formula	symmetry	theory	resistivity × MFP along the best axis [×10⁻¹⁶ Ω m²]
AlCo₄Pt₁₅	P4/mmm, No. 123	ML-DFT (r2SCAN)	8.8
Nb₃RaS₆	P6₃/mcm, No. 193	ML-DFT (r2SCAN)	29.4
Cu₈In₁₂Li₂Mn₂Ni₃	P4/mmm, No. 123	ML-DFT (r2SCAN)	12.5
Si₂SnY₂	P4/mbm, No. 127	ML-DFT (r2SCAN)	20.2
Ga₂SnSrZn	Imm2, No. 44	ML-DFT (r2SCAN)	18.2
CNi	Pnma, No. 62	ML-DFT (r2SCAN)	9.8
La5Ni2Cu	I4/mcm	ML-DFT (r2SCAN)	21.0
PbPdRh₃Sn₄Tm	P-62m, No. 189	ML-DFT (r2SCAN)	15.6
Ba₂Ir₂Mg₁₀Sc₇Se₂	Cmcm, No. 63	ML-DFT (r2SCAN)	19.5
Hg₄Mg₂Ni₃Y₃	R3m, No. 160	ML-DFT (r2SCAN)	14.6
LaYZr6	P-6m2	ML-DFT (r2SCAN)	17.2
Cd₃I₅La₆	C2/m, No. 12	ML-r2SCAN+rVV10	35.6
Ga₄Nb₃Zr₂	P2₁/c, No. 14	ML-DFT (r2SCAN)	19.9
Mn₂NaP₂	I4/mmm, No. 139	ML-DFT (r2SCAN)	23.1
InScSi₃Y₃Zn	P-62m, No. 189	ML-DFT (r2SCAN)	20.9
NaAcIr8Rh2Au2	I4mm	ML-DFT (r2SCAN)	10.2